Machine-learning estimates (not simulated directly).

Calculations on HgZnSe₂ (Cm) with ML-r2SCAN+rVV10 and r2SCAN yield a largest thickness coupling k2 of 0.82 %.

Calculations on ZnAl2TeS3 (P1) with ML-r2SCAN+rVV10 and r2SCAN yield a largest thickness coupling k2 of 0.67 %.